Estimated by a model fitted to DFT

* film of Pb(001) on CaMoO4(001): ML-estimated r2SCAN+rVV10 (remark: this method failed a lab check: a work of adhesion's change between two substrates) reversible work per unit area to separate the interface into two free surfaces 0.35 J/m^2
* P63/mmc Co(0001) on Pm-3m SrTl(100): ML-estimated r2SCAN+rVV10 work per unit area to separate the interface into two free surfaces 2.14 J/m^2